Surrogate-model predictions

Formula	Theory	Remark	Work of separation W_sep [J/m2]
orthorhombic Si2N2O(010)/rhombohedral KErTe2(10-14)	ML-estimated r²SCAN+rVV10	-	1.56
TiSi2(001) (Fddd)/monoclinic Y2SiO5(11-1)	ML-estimated r²SCAN+rVV10	this method failed a lab check: work of separation	1.28
I4/mmm NbGa3(001) on Fd-3m HfW2(111)	ML-estimated r²SCAN+rVV10	-	4.86
tetragonal SrGa4(101)/hexagonal NbN(10-10)	ML-estimated r²SCAN+rVV10	-	1.32
AlB2-type YbSi2(11-20)/monoclinic As2Te3(001)	ML-estimated r²SCAN+rVV10	this method failed a lab check: work of separation	0.72
trigonal BaMg2Sb2(0001)/cubic InAs(110)	ML-estimated r²SCAN+rVV10	-	0.69
Pnma Pt3Ge2(001) on Im-3m V(110)	ML-estimated r²SCAN+rVV10	-	4.15
cubic GaP(100)/orthorhombic HfGeTe4(010)	ML-estimated r²SCAN+rVV10	-	0.28
body-centered cubic Ra(110)/orthorhombic MoP2(010)	ML-estimated r²SCAN+rVV10	-	1.83
Fm-3m Rh(111) on Pm-3n Nb3Te(111)	ML-estimated r²SCAN+rVV10	-	4.93
tetragonal MnIr(112)/cubic Ir(110)	ML-estimated r²SCAN+rVV10	-	6.13
cubic AlAs(110)/tetragonal Sr2TiO4(110)	ML-estimated r²SCAN+rVV10	-	1.22
Cmcm YSi(001) on F-43m CuCl(110)	ML-estimated r²SCAN+rVV10	this method failed a lab check: work of separation	2.09
FeB-type ZrGe(010)/cubic ZrB12(110)	ML-estimated r²SCAN+rVV10	-	3.3
3C-Ag(111)/cubic InAs(111)A	ML-estimated r²SCAN+rVV10	this method failed a lab check: work of separation	1.09
cubic YZn(100)/orthorhombic Cr3C2(001)	ML-estimated r²SCAN+rVV10	-	3.33
cubic SiC2N4(111)/trigonal SrMg2Sb2(0001)	ML-estimated r²SCAN+rVV10	-	1.08
hexagonal BN(0001)/orthorhombic OsP2(010)	ML-estimated r²SCAN+rVV10	-	0.34
hexagonal MoC(10-11)/orthorhombic GeSe(100)	ML-estimated r²SCAN+rVV10	this method failed a lab check: work of separation	2.15
cubic SrPd2(111)/cubic CdTe(111)A	ML-estimated r²SCAN+rVV10	this method failed a lab check: work of separation	1.42
P3221 SiO2(10-10) on R-3m Ba3P2O8(0001)	ML-estimated r²SCAN+rVV10	-	1.1
Pnnm RuAs2(010) on R-3c LaAlO3(0001)	ML-estimated r²SCAN+rVV10	-	1.11
trigonal SiTe2(01-11)/cubic FeS2(100)	ML-estimated r²SCAN+rVV10	this method failed a lab check: work of separation	0.88
orthorhombic Ru2Si(100)/orthorhombic BaBr2(001)	ML-estimated r²SCAN+rVV10	this method failed a lab check: work of separation	0.91